Approximate values: calculated results with some random noise added.

Based on approximate HSE06+SOC, the hole barrier from the first layer into the second for Si/Si0.75Ge0.25 on Si0.25Ge0.75(110) is estimated at 0.2 eV.
At the approximate HSE06 level, the binding energy (positive if they attract) (Hf_Al(-1) + O_N(-1) → Hf_Al–O_N(-2)) for the complex formed by Hf at the Al position and O at the N position in wurtzite AlN (P6₃mc, #186) is 1.45 eV.
For a Σ3(111) grain boundary in Mo with O in hole 1 and S in hole 3 and its roomy atom taken out and S for its tight atom, the segregation energy per defect expected from approximate r2SCAN (Ansatz, on a learned potential's structure, grain ang: 15, mesh ang: 32, relaxed ang: 10) is -1.86 eV.
The table lists the approximate r2SCAN+rVV10 with HSE06 band edges electron barrier for Sn(100) on GaN(11−20) (wurtzite structure) as about 1.15 eV.
The value we adopt for the approximate r2SCAN+rVV10 work of separation of the HfSiO₄(100)–Ir(111) interface (remark: this method failed a lab check: a work of adhesion's change between two substrates) is 0.8 J/m².
